Values estimated by a neural network:

## single-layer GaTe supported on As(0001)
ML-r2SCAN+rVV10 results
rigid work of separation: 0.21 J/m2

## Hf2TiSiO8 (I-4)
ML-r2SCAN meta-GGA results
formation enthalpy: -3.47 eV per atom

## amorphous Si65Al35 oxynitride with 37% N
ML-r2SCAN+rVV10 results
remark: a learned potential made the glass
energy of formation ΔEf: -2.26 eV per atom

## Co3Ni2Ir (Cmmm)
ML-r2SCAN meta-GGA results
Drude plasma energy ħΩ_p: 5.26 eV